Surrogate-model predictions.

* As3C10Ce3Cr9N2Th3 (space group P4/mmm, No. 123): ML-DFT (r2SCAN) bulk modulus 149 GPa
* amorphous Ge0.35Hf0.33Si0.21La0.11Ox: ML-r²SCAN+rVV10 (remark: a learned potential made the glass) formation energy -2.85 eV/atom
* amorphous Te–Se (61 at.% Te and 39 at.% Se): ML-r²SCAN+rVV10 (remark: a learned potential made the glass) density 5.31 g/cm³
* BaPd2Bi (space group Pnma): ML-DFT (r2SCAN) estimated band gap 0.00 eV
* Sc4Ga3Te (space group P4/mmm): ML-DFT (r2SCAN) plasma frequency 3.43 eV
* Hf4Ir3Pd (space group P63/mmc, No. 194): ML-DFT (r2SCAN) shear modulus 50 GPa
* AuMg2 (space group I4/mmm, No. 139): ML-DFT (r2SCAN) mean linear thermal expansion at 300 K 18.2 ppm/K
* Ge2PtTe4 (space group R-3m, No. 166): ML-hybrid DFT (HSE06) estimated band gap 0.00 eV